Please note that all values here are machine-learned estimates of the indicated method's results, not actual calculations or measurements. Some random noise has been added.

For the neutral-pair binding energy of one S atom in place of a host O atom adjacent to substitutional As on the O site in ZrO2 (P21/c), ML-estimated HSE06 yields about 1.0 eV.
ML-estimated HSE06 pair binding strength (energy by which the neutral pair lies below its separate neutral constituents) for a pair of adjacent defects in tetragonal SrTiO3 comprising interstitial Hf and interstitial Mn: about 0.87 eV.
Result for GaAs (F-43m) with Si substituting for Ga sitting right next to Ru on the Ga sublattice (remark: all defects neutral), ML-estimated HSE06 level, defect-pair binding energy: about 0.1 eV.
The ML-estimated HSE06 prediction for the pair dissociation energy (energy needed to split the neutral pair into isolated neutral defects) of one Ni atom in place of a host C atom immediately neighbouring a single Cl atom replacing C in C is 5.01 eV.
For the binding energy (neutral pair relative to its separate neutral parts, positive if bound) of an extra N atom between lattice sites and the Na_i defect side by side in zinc-blende ZnS, ML-estimated HSE06 yields 3.0 eV.
When a complex of P substituting for As and an interstitial Nb atom at nearest-neighbour separation in zinc-blende AlAs is treated with ML-estimated HSE06, the neutral binding energy (referenced to the two isolated neutral defects, positive if pairing is favoured) is 0.5 eV.
ML-estimated HSE06 | Mg on the B sublattice and the Ag interstitial on neighbouring sites in BAs | neutral binding energy (referenced to the two isolated neutral defects, positive if pairing is favoured) | 4.2 eV
Question: For the As-on-W substitution and Fe at a site normally held by W in adjacent positions in the bulk 2H-WS2 lattice, what is the binding energy (neutral pair relative to its separate neutral parts, positive if bound) in ML-estimated HSE06? Answer: 0.2 eV.
With ML-estimated HSE06, the neutral-state binding energy for the 1NN complex of the Co_i defect with substitutional Mo on the In site in In2O3 (Ia-3) is 0.5 eV.
Note that the ML-estimated HSE06 neutral binding energy (referenced to the two isolated neutral defects, positive if pairing is favoured) for Cu on the Te sublattice paired with the O adatom at nearest-neighbour distance in monolayer MoTe2 is 2.1 eV.
With ML-estimated HSE06, the binding energy (separated minus paired, all defects neutral) for a defect pair in hafnon, HfSiO4 with the W interstitial next to La occupying one Hf site is 6.2 eV.
For As occupying one O site adjacent to the V_O defect in bixbyite Y2O3, we find the ML-estimated HSE06 neutral complex binding energy to be 4.5 eV.
For an interstitial W atom in the first coordination shell of one Ta atom in an interstitial position in cubic BN (remark: all defects neutral), the defect-defect binding energy expected from ML-estimated HSE06 is about 3.87 eV.
[ML-estimated HSE06] The binding energy (drop in energy from two distant neutral defects to one neutral pair) for the Cu_i defect and substitutional Mn on the Hf site on neighbouring sites in polar orthorhombic HfO2 is about 5.4 eV.
As for the defect formed when a vacant P site captures an extra Mo atom between lattice sites in zinc-blende InP, the pair binding energy (energy of the isolated neutral defects minus that of the neutral pair) with ML-estimated HSE06 comes out at about 2.2 eV.
ML-estimated HSE06 puts the pairing energy (isolated neutral defects minus neutral pair, positive if bound) for F occupying one O site as a nearest neighbour of an extra B atom between lattice sites in Al2O3 (R-3c) at 0.06 eV.
The ML-estimated HSE06 value of the neutral-state binding energy for the nearest-neighbour pair of a single O atom replacing Se and an added Ta atom on top of the layer in monolayer MoSe2 is about 1.6 eV.
The ML-estimated HSE06 prediction for the pairwise binding energy of the Ru_i defect directly beside F occupying one O site in hexagonal La2O3 (remark: all defects neutral) is 0.3 eV.
